Surrogate-model predictions

crystal, theory, interfacial work of separation [J m⁻²]
P4/nmm BiOF(001) on P63mc BeO(10-10), ML-estimated r²SCAN+rVV10, 0.9
antiperovskite K3OI(100) covered by orthorhombic antiperovskite Ba3GeO(010), ML-estimated r²SCAN+rVV10, 0.9